Estimated by a model fitted to DFT

At the surrogate HSE06 hybrid DFT level, a complex of oxygen-site nitrogen and a nitrogen interstitial defect (N_O–Nᵢ) in ferroelectric orthorhombic HfO₂ shows a binding energy (positive if they attract) (N_O(-1) + N_i(+1) → N_O–N_i(0)) of 1.21 eV.